These calculated values have been blurred a little, so none is exact

| Compound | Space group | System | Theory | Remark | Result |
|---|---|---|---|---|---|
| bulk 2H-MoS2 | - | complex of nitrogen at a sulfur site and a hydrogen atom at an interstitial site | approximate HSE06 | - | neutral complex dissociation energy 3.68 eV |
| α-Al2O3 | R-3c | Si_Al-V_O complex | approximate HSE06 | Si_Al–v_O can rearrange into a lower defect | charge-neutral pair binding energy 0.56 eV |
| β-Ga2O3 | - | first-neighbour pair formed by Fe occupying one Ga site and Be occupying one Ga site | approximate HSE06 | - | 0/-1 thermodynamic level (from VBM) 1.71 eV |
| Hf0.5Zr0.5O2 in hafnia's polar orthorhombic form, with Hf and Zr in alternate (001) planes | - | interstitial Zn atoms [+2] | approximate HSE06 | - | kinetic barrier to long-range diffusion (along [1 0 0]) 1.56 eV |
| diamond cubic Si | - | Cr interstitial and Sn substituting for Si side by side | approximate HSE06 | - | binding energy (positive if they attract) (Sn_Si(0) + Cr_i(+1) → Sn_Si–Cr_i(+1)) 0.15 eV |
| zinc-blende GaAs | F-43m | nearest-neighbor pair of Sn substituting for Ga and an As_Ga substitution | approximate HSE06 | - | transition level above valence band (+3/+2) -0.05 eV |
| wurtzite GaN | - | As_N substitution next to a vacancy on the gallium site | approximate HSE06 | As_N–v_Ga(0) can rearrange into a lower defect; As_N–v_Ga can rearrange into a lower defect | 0/-1 ionization level above the VBM 2.68 eV |
| LiTaO3 | R3c | O-site Cl with an adjacent O vacancy with charge +3, rhombohedral | approximate r2SCAN | The guest and the vacancy have formal charges of one sign, so they may repel, and be kept together only by the definition | kinetic barrier to long-range diffusion (within the (0 0 1) plane) 1.11 eV |
| litharge-type SnO | - | K_Sn substitutional defect adjacent to substitutional K on the Sn site | approximate HSE06 | - | binding energy (positive if they attract) (K_Sn(-1) + K_Sn(-1) → K_Sn–K_Sn(-2)) -0.12 eV |
| A-type La2O3 | - | O monovacancy next to one Zr atom in place of a host La atom | approximate HSE06 | - | reaction energy gain for Zr_La(+1) + v_O(+2) → Zr_La–v_O(+3) 0.32 eV |
| rutile TiO2 | P42/mnm | first-neighbour pair formed by the Mg-on-Ti substitution and the Ga_Ti substitutional defect | approximate HSE06 | sensitive to the host's soft mode; the host may rearrange around Ga_Ti–Mg_Ti(+2); Ga_Ti–Mg_Ti(0) may not be converged | E(+2/0) − E_VBM -0.48 eV |
| SnO2 | P42/mnm | Mo migration by the interstitial mechanism, rutile, charge +3, unpaired electrons: 3 | approximate r2SCAN | At the lowest form or the saddle a carrier is only weakly bound, and spreads over much of the supercell; If the spin changes on the way, to 1 unpaired electrons, the barrier in r2SCAN could be as low as 1.38 eV; If the spin changes on the way, to 1 unpaired electrons, the barrier in HSE06 could be as low as 1.51 eV | activation energy for migration (along [1 0 0]) 1.38 eV |